About these data: all values are estimated by a machine-learned model of the named method and are neither calculated nor measured. Some random noise has been added.

Property: interfacial segregation energy (energy at the preferred interface site, taking the semiconductor interior as zero); system: a single In atom replacing Si at the plane of contact between amorphous SiO1.22N0.52 and SiGe(001) (remark: an idealized interface; a learned potential made the glass); ML-r2SCAN value: -0.26 eV.
In the case of interstitial Na at the junction of Yb (fcc) and Si(001) (remark: an idealized interface), the segregation energy (negative when the best interface site is more stable than a site inside the semiconductor) from ML-r2SCAN is about -1.7 eV.
Method: ML-r2SCAN; property: interfacial segregation energy; structure: the Se-on-Ge substitution at the buried interface of Pt2Sn3-covered Ge(110) (remark: an idealized interface); value: about -2.42 eV.
ML-r2SCAN | Au at an interstitial site at the boundary between SiGe(110) and a film of Mn5Ge3 (remark: an idealized interface) | segregation energy (best interface site versus semiconductor bulk, negative values favour pile-up) | about -3.20 eV
In the case of an interstitial Mn atom located at the Si(111)/W5Si3 (W5Si3 type) boundary (remark: an idealized interface), the bulk-to-interface transfer energy (dopant energy at the best interface site minus that in the semiconductor) from ML-r2SCAN is -3.1 eV.
As for an interstitial Pd atom at the interface that Ge(110) forms with TiSi2 (remark: an idealized interface), the segregation energy (minimum dopant energy over interface sites minus its energy within the semiconductor) with ML-r2SCAN comes out at -1.7 eV.
